Rough figures, taken from calculations and perturbed at random.

Applied to ZrO₂ with a crystalline Zr₃TaC₄ overlayer, with 7 interfacial O atoms per nm² (remark: a learned potential made the glass; doubtful), approximate r2SCAN with HSE06 band edges gives the hole Schottky barrier as 4.04 eV.
The approximate r2SCAN+rVV10 with HSE06 band edges functional places the hole Schottky barrier for Ca(110) on top of AgGaTe₂(101) (remark: this method failed a lab check: a barrier's change between two metals on one substrate) at about 0.79 eV.
As for LaCu₂(10-11) on top of MoSe₂(0001) (remark: this method failed a lab check: a barrier's change between two metals on one substrate), the hole Schottky barrier with approximate r2SCAN+rVV10 with HSE06 band edges comes out at about 1.17 eV.
The entry for TiGe₂(010) on top of ZrS₂(0001) (remark: this method failed a lab check: a barrier's change between two metals on one substrate) records the approximate r2SCAN+rVV10 with HSE06 band edges hole Schottky barrier as 1.50 eV.
Within the approximate r2SCAN+rVV10 with HSE06 band edges approximation, the hole Schottky barrier for CoSi₂(110) on top of Ta₃N₅(001) (remark: this method failed a lab check: a barrier's change between two metals on one substrate) takes the value 1.0 eV.
Approximate r2SCAN+rVV10 with HSE06 band edges | LaRh(010) on top of CuPN₂(101) (remark: this method failed a lab check: a barrier's change between two metals on one substrate) | hole Schottky barrier | 1.15 eV
Based on approximate r2SCAN with HSE06 band edges, the hole Schottky barrier for NiSi in contact with Si(100), with Sc segregated at the interface (remark: this method failed its lab check) is estimated at 0.8 eV.
The entry for TiAl in contact with AlN(000-1) (remark: this method failed its lab check) records the approximate r2SCAN with HSE06 band edges hole Schottky barrier as 4.78 eV.
The hole Schottky barrier for RhSi in contact with AlGaN₂(10-10) (remark: this method failed its lab check), according to approximate r2SCAN with HSE06 band edges, is 2.31 eV.
Turning to Mo₂GaC(0001) on top of BAs(110) (remark: this method failed a lab check: a barrier's change between two metals on one substrate), the approximate r2SCAN+rVV10 with HSE06 band edges hole Schottky barrier amounts to about 0.87 eV.
System: NiS(11-20) on top of CuGaTe₂(110) (remark: this method failed a lab check: a barrier's change between two metals on one substrate); functional: approximate r2SCAN+rVV10 with HSE06 band edges; hole Schottky barrier: 0.1 eV.
The approximate r2SCAN with HSE06 band edges data give the hole Schottky barrier for Sn in contact with Si(100) as 0.45 eV.
